formula, symmetry, method, bulk modulus [GPa]
MnTi4S8, P-3m1, ML-r2SCAN+rVV10, 56
La2Rb2Se2S, P222, ML-r2SCAN, 28.7